Surrogate-model predictions

formula & symmetry & system & functional & result \\
\hline
GaSb & F-43m & Sr on Ga moving with a neighbouring V_Ga in the +2 charge state, zinc-blende & estimated r2SCAN & rate-limiting migration barrier 1.96 eV \\
C & Fd-3m & Al_C–V_C pair carrying total charge 0, diamond-cubic & ML-r2SCAN & diffusion barrier 8.29 eV \\
cubic BN & - & +3 state of the La interstitial & ML-predicted r2SCAN & migration barrier 2.88 eV \\
GaP & - & vanadium diffusing interstitially, 2+ charge state & estimated r²SCAN & migration barrier 1.51 eV \\
CdTe & F-43m & interstitial Sb atoms in charge state -1, zinc-blende & surrogate r2SCAN & long-range migration barrier 0.71 eV \\
BAs & - & -2 state of Ba_B bound to a nearest-neighbour B vacancy, zinc-blende & surrogate r2SCAN & migration enthalpy 3.68 eV \\
hexagonal La2O3 & - & Ta in interstitial configuration in charge state +5 & ML-predicted r2SCAN & activation energy for migration 1.83 eV \\
Y3Al5O12 & Ia-3d & Be atom at an interstitial site [+2], garnet & surrogate r2SCAN & kinetic barrier to long-range diffusion 0.86 eV \\
GeO2 & P42/mnm & diffusing C interstitials in the -2 charge state, rutile & surrogate r2SCAN & hopping barrier for long-range diffusion 1.74 eV \\
SnO & P4/nmm & C on interstitial sites carrying total charge 0, tetragonal & ML-r2SCAN & activation energy for migration 1.2 eV \\
YOF & R-3m & diffusing Fe interstitials in charge state +2, rhombohedral & ML-HSE06 & energy barrier for diffusion (excluding formation) 2.14 eV \\